According to ML-r2SCAN, a-HfAlOxNy (Hf:Al = 53:47, O:N = 55:45) (remark: a learned potential made the glass) has a static dielectric constant of 17.3.
At the ML-r2SCAN level, a-Si0.46Ge0.42Mg0.12O1.88 (remark: a learned potential made the glass) shows a static dielectric constant of 5.42.
At the ML-r2SCAN level, a-In0.35Zn0.28Ba0.24Ga0.13O1.24 (remark: a learned potential made the glass) shows a static dielectric constant of 14.1.
At the ML-r2SCAN level, a-Zn0.23Ge0.29Se0.48 (remark: a learned potential made the glass) shows a static dielectric constant of 16.4.
At the ML-r2SCAN level, a-Ge0.1Sb0.11Te0.51Se0.28 (remark: a learned potential made the glass) shows a static dielectric constant of 25.4.
According to ML-r2SCAN, amorphous Hf93Te7 oxide (remark: a learned potential made the glass) has a static dielectric constant of 19.1.
At the ML-r2SCAN level, a-W0.53Te0.47O2.53 (remark: a learned potential made the glass) shows a static dielectric constant of 20.1.
According to ML-r2SCAN, a-Ga0.37Ge0.12As0.06Se0.45 (remark: a learned potential made the glass) has a static dielectric constant of 14.1.
According to ML-r2SCAN, a-Si0.96Zn0.04O1.96 (remark: a learned potential made the glass) has a static dielectric constant of 3.93.
At the ML-r2SCAN level, amorphous Hf76Al13Ti11 oxide (remark: a learned potential made the glass) shows a static dielectric constant of 18.7.
According to ML-r2SCAN, a-Ti0.71La0.25P0.04O1.895 (remark: a learned potential made the glass) has a static dielectric constant of 26.8.
According to ML-r2SCAN, a-Hf0.66In0.24Zr0.1O1.88 (remark: a learned potential made the glass) has a static dielectric constant of 19.0.
At the ML-r2SCAN level, a-Sn0.1Se0.79S0.11 (remark: a learned potential made the glass) shows a static dielectric constant of 9.0.
According to ML-r2SCAN, a-Sn0.5In0.22Ga0.19Zr0.09O1.795 (remark: a learned potential made the glass) has a static dielectric constant of 15.1.
According to ML-r2SCAN, amorphous Si22Sb31Te36Se11 (remark: a learned potential made the glass) has a static dielectric constant of 19.5.
According to ML-r2SCAN, amorphous Te78La13Al9 oxide (remark: a learned potential made the glass) has a static dielectric constant of 19.2.
According to ML-r2SCAN, a-SiMgLaOxNy (Si:Mg:La = 70:26:4, O:N = 59:41) (remark: a learned potential made the glass) has a static dielectric constant of 8.5.
At the ML-r2SCAN level, a-La0.41Hf0.34Zr0.25O1.795 (remark: a learned potential made the glass) shows a static dielectric constant of 22.9.
At the ML-r2SCAN level, amorphous Zr84B16 oxynitride with 27% N (remark: a learned potential made the glass) shows a static dielectric constant of 24.3.
At the ML-r2SCAN level, a-Si–C (42 at.% Si and 58 at.% C, ρ = 2.637 g/cm³) (remark: a learned potential made the glass) shows a static dielectric constant of 12.5.
According to ML-r2SCAN, a-Te0.8B0.14Al0.06O1.9 (remark: a learned potential made the glass) has a static dielectric constant of 19.0.
According to ML-r2SCAN, a-Ga0.44Ge0.16Se0.4 (remark: a learned potential made the glass) has a static dielectric constant of 15.3.
According to ML-r2SCAN, a-Al0.23P0.1Te0.25Se0.42 (remark: a learned potential made the glass) has a static dielectric constant of 13.1.
At the ML-r2SCAN level, a-Hf0.77N0.23 (ρ = 2.270 g/cm³) (remark: a learned potential made the glass) shows a static dielectric constant of 17.0.
At the ML-r2SCAN level, a-Sr0.48Si0.45Al0.07O1.485 (remark: a learned potential made the glass) shows a static dielectric constant of 9.2.
According to ML-r2SCAN, a-Si0.45Al0.35P0.2O1.925 (remark: a learned potential made the glass) has a static dielectric constant of 4.60.
According to ML-r2SCAN, Mn0.57Ta0.43 metallic glass (ρ = 2.315 g/cm³) (remark: a learned potential made the glass) has a static dielectric constant of 17.2.
At the ML-r2SCAN level, a-Si0.4P0.27Y0.23Ba0.1O1.92 (remark: a learned potential made the glass) shows a static dielectric constant of 7.6.
At the ML-r2SCAN level, a-Ag0.09Ge0.15S0.76 (remark: a learned potential made the glass) shows a static dielectric constant of 8.4.
At the ML-r2SCAN level, amorphous Ge6Sn14Se80 (remark: a learned potential made the glass) shows a static dielectric constant of 10.5.
According to ML-r2SCAN, a-Si0.5Ca0.5O1.5 (remark: a learned potential made the glass) has a static dielectric constant of 8.7.
According to ML-r2SCAN, a-Sn0.5Ga0.25Si0.22Hf0.03O1.875 (remark: a learned potential made the glass) has a static dielectric constant of 11.4.